Estimates for ideal, clean interfaces

Formula & Functional & Remark & Work of separation [J/m²] \\
\hline
TbAs(100) [Fm$\bar{3}$m] grown on BaWO$_{4}$(001) [I4$_{1}$/a] & surrogate r2SCAN+rVV10 & this method failed a lab check: work of separation & 0.85 \\
InGaO$_{3}$(11$\bar{2}$0) [P6$_{3}$/mmc] grown on AlAs(110) [F$\bar{4}$3m] & surrogate r2SCAN+rVV10 & - & 1.66 \\
Mg(0001) [P6$_{3}$/mmc] grown on Pt(111) [Fm$\bar{3}$m] & surrogate r2SCAN+rVV10 & - & 3.78 \\
C2/m Ni3Sn4(001) on P212121 BeO2H2(011) & surrogate r2SCAN+rVV10 & this method failed a lab check: work of separation & 0.54 \\
InGaSb$_{2}$(001) [P$\bar{4}$m2] [zincblende (100)] grown on BaTiO$_{3}$(100) [Amm2] & surrogate r2SCAN+rVV10 & - & 0.73 \\
NiGe(001) [Pnma] grown on Nd(0001) [P6$_{3}$/mmc] & surrogate r2SCAN+rVV10 & - & 2.88 \\
interface between Zr(0001) and Zr-terminated orthorhombic perovskite-structured SrZrO$_{3}$(010) & surrogate r2SCAN+rVV10 & this method failed a lab check: a work of adhesion's change between two substrates & 2.06 \\
Pm-3m TiIr3(100) on Fd-3m LuIr2(100) & surrogate r2SCAN+rVV10 & - & 5.19 \\
LaMg(110) [Pm$\bar{3}$m] grown on CeO$_{2}$(110) [Fm$\bar{3}$m] & surrogate r2SCAN+rVV10 & this method failed a lab check: work of separation & 2.88 \\
MgAu(110) [Pm$\bar{3}$m] grown on InI(010) [Cmcm] & surrogate r2SCAN+rVV10 & this method failed a lab check: work of separation & 0.75 \\
TaO$_{2}$(101) [P4$_{2}$/mnm] grown on MgAl$_{2}$C$_{2}$(0001) [P$\bar{3}$m1] & surrogate r2SCAN+rVV10 & this method failed a lab check: work of separation & 1.8 \\
Sn(110) [I4$_{1}$/amd] grown on B$_{6}$As(01$\bar{1}$2) [R$\bar{3}$m] & surrogate r2SCAN+rVV10 & this method failed a lab check: work of separation & 2.09 \\